# Output of a DFT surrogate for materials that may not exist (not simulated directly)

BaPd2P2 (space group I4/mmm) by ML-DFT-r2SCAN -> Poisson's ratio σ 0.282
Na2ScInO4 (space group No. 10), at 300 K by ML-DFT-r2SCAN -> median lifetime of heat-carrying phonons 6.7 ps